Estimates for ideal, clean interfaces

## Bi2Te3 (0001) [R-3m] grown on TiO2 (100) [P4_2/mnm]
ML-estimated r2SCAN+rVV10 results
work of separation: 0.21 J/m²